Machine-learning estimates, not calculations

Calculations on the loellingite FeAs₂(101)/zinc-blende ZnTe(100) interface with surrogate r2SCAN+rVV10 yield a work of separation of 1 J/m².

With surrogate r2SCAN+rVV10, we obtain for Cmcm TiSi2(010) on Fm-3m Ac(111) a work of separation of 2.5 J/m².

With surrogate r2SCAN+rVV10, we obtain for the rock-salt NaI(110)/orthorhombic CaZrO₃(100) interface a work of separation of 0.6 J/m².

Calculations on the rhombohedral IrF₃(0001)/trigonal SnSe₂(0001) interface with surrogate r2SCAN+rVV10 yield a work of separation of 1.2 J/m².